Machine-learning estimates, not calculations

Compound; Method; Remark; Result
Tm(0001) (P63/mmc) with a TiRu(100) (Pm-3m) overlayer; ML-r²SCAN+rVV10; -; interface separation energy 4.29 J/m²
Mo2B(211) (I4/mcm) with a BaNb7O9(001) (P4/mmm) overlayer; ML-r²SCAN+rVV10; -; interface separation energy 1.85 J/m²
Ir(001)/MoSi2(001) (molybdenum disilicide structure) stack; ML-r²SCAN+rVV10; this method has passed no lab check, and failed one on pairs that react; work of interfacial separation per unit area 5.36 J/m²
ZrS2(0001) (P-3m1) with a Xe(111) (Fm-3m) overlayer; ML-r²SCAN+rVV10; -; interface separation energy 0.15 J/m²
P6/mmm MgB2(10-11) on Pm-3m LaZn(111); ML-r²SCAN+rVV10; -; interface separation energy 2.45 J/m²
KLaO2(10-14) (R-3m) with a KHoS2(10-11) (R-3m) overlayer; ML-r²SCAN+rVV10; -; interface separation energy 0.51 J/m²
IrO2(100) (P42/mnm) with a NiSi(001) (Pnma) overlayer; ML-r²SCAN+rVV10; -; interface separation energy 3.54 J/m²
NdSe(100) (Fm-3m) with a NbRh3(100) (Pm-3m) overlayer; ML-r²SCAN+rVV10; -; interface separation energy 2.78 J/m²
YIr2(111) (Fd-3m) with a LaZn(110) (Pm-3m) overlayer; ML-r²SCAN+rVV10; -; interface separation energy 3.04 J/m²
CuCl(110) (F-43m) with an InTaO4(110) (P2/c) overlayer; ML-r²SCAN+rVV10; -; interface separation energy 0.72 J/m²
P4/mmm CoPt(100) on P213 CoSi(110); ML-r²SCAN+rVV10; -; interface separation energy 3.84 J/m²
Sc(0001) on Al-ended Ta2AlC(0001) (211 MAX structure); ML-r²SCAN+rVV10; this method has passed no lab check, and failed one on pairs that react; work of interfacial separation per unit area 3.11 J/m²
BiAlO3(11-20) (R3c) with a Sr3V2O8(01-12) (R-3m) overlayer; ML-r²SCAN+rVV10; -; interface separation energy 1.66 J/m²
Ag2SiO3(011) (P212121) with an InTe(110) (Fm-3m) overlayer; ML-r²SCAN+rVV10; this method failed a lab check: work of separation; interface separation energy 1.42 J/m²
ZnAl2O4(111) (Fd-3m) with an Al(111) (Fm-3m) overlayer; ML-r²SCAN+rVV10; this method failed a lab check: work of separation; interface separation energy 2.49 J/m²
AgLaOS(001) (P4/nmm) with a SrTl(100) (Pm-3m) overlayer; ML-r²SCAN+rVV10; this method failed a lab check: work of separation; interface separation energy 2.25 J/m²
CuZn(110)/SnO2(101) (rutile structure) stack; ML-r²SCAN+rVV10; this method failed a lab check: a work of adhesion's change between two substrates; work of interfacial separation per unit area 1.78 J/m²
Fm-3m Pb(111) on Pm-3m MgAg(100); ML-r²SCAN+rVV10; -; interface separation energy 1.65 J/m²
BaTiO3(11-20) (R3m) with an Ag2SO4(011) (Fddd) overlayer; ML-r²SCAN+rVV10; -; interface separation energy 1.33 J/m²
K(110)/Al-terminated Ti2AlC(0001) (211 MAX structure) stack; ML-r²SCAN+rVV10; this method has passed no lab check, and failed one on pairs that react; work of interfacial separation per unit area 0.73 J/m²
ZrRu(100) (Pm-3m) with a NbAu2(10-10) (P6/mmm) overlayer; ML-r²SCAN+rVV10; -; interface separation energy 4.87 J/m²
Li2Te(111) (Fm-3m) with a PbTi3O7(001) (P21/m) overlayer; ML-r²SCAN+rVV10; -; interface separation energy 0.69 J/m²
NdGa2(10-11) (P6/mmm) with a ZrH2(101) (I4/mmm) overlayer; ML-r²SCAN+rVV10; -; interface separation energy 1.9 J/m²
P-3m1 BaMg2As2(10-11) on F-43m LuNiSb(100); ML-r²SCAN+rVV10; -; interface separation energy 1.17 J/m²